- ZrCuTeO₆ in P3̄1c: ML-r2SCAN+U ⟨ω_ph⟩ 364 1/cm
- Cu₉Ga₃Sc₂YO₁₈ in P1̄: ML-r2SCAN shifted to the HSE06 gap ideal solar cell efficiency for a 0.5 μm thick absorber with direct absorption only 2.4 %
- Ti₁₀BaO₂₀ in P1̄: ML-r2SCAN+U C33 221 GPa
- CrBaSe₂F in P2₁/m: ML-r2SCAN highest LO frequency of the IR-active modes 458 1/cm